Estimates, from a fitted model

Columns: ML-estimated Debye characteristic temperature [kelvins]; ML-estimated Young modulus [GPa]
Fe0.77Co0.23Se (P4/nmm) is 200 48.0
FHgS2 is 170 32.7
LuCu4Mo (F-43m, no. 216) is 280 143
SmTe3 (Cmcm) is 180 59
Pb0.2Sn0.8Se0.21Te0.79 is 190 58
Cu3Lu3Sb4 is 270 120
LiNiH is 520 117
CsAs2Ru2 is 220 68
Mn2PRh is 380 188
LaPtSe is 220 93
HoCuSi2 is 420 161
HfRhSi is 340 265
In0.71Fe0.29Sb is 200 60
GaSrC is 330 112
La2.4C0.6Mn2B2N2.9 is 390 182
YbTl3 is 120 40.1